Ca2RhSi [R3m] by ML-r2SCAN+rVV10 → shear modulus 11.8 GPa
lanthanum scandate [R-3c] by ML-r²SCAN → shear modulus 83 GPa
Ni$_6$IrCu [P4/mmm] by ML-r2SCAN+rVV10 → shear modulus 103 GPa
SbCrF$_6$ [R-3] by ML-r2SCAN+U → shear modulus 21.1 GPa
SrLa$_{15}$V$_9$O$_{25}$F$_{17}$ [Pnma] by ML-r2SCAN+U → shear modulus 51 GPa
Ni$_3$Co$_{20}$B$_6$ [Fm-3m] by ML-PBEsol → shear modulus 114 GPa
NaAgTe$_5$ [P1] by ML-r²SCAN → shear modulus 9.0 GPa
BaTi$_3$MoPdPt$_2$ [Cm] by ML-r²SCAN → shear modulus 39.3 GPa